Calculated results with some random noise added

At the approximate HSE06 level, the O_C substitutional defect paired with a vacant Si site at nearest-neighbour distance in 4H-SiC (remark: v_Si can rearrange into a lower defect) shows a complex binding energy for total charge +1 of 3.52 eV.

At the approximate HSE06 level, the Si-on-Hf substitution immediately neighbouring the N-on-O substitution in HfO2 in Pca21 (remark: some electrons of N_O–Si_Hf(-3) may be the host's own) shows a binding energy of the -3 complex of -0.14 eV.

According to approximate HSE06, one La atom in place of a host Al atom immediately neighbouring Mg occupying one Al site in alpha-Al2O3 in R-3c has a binding energy (positive if they attract) (La_Al(+2) + Mg_Al(0) → La_Al–Mg_Al(+2)) of 0.8 eV.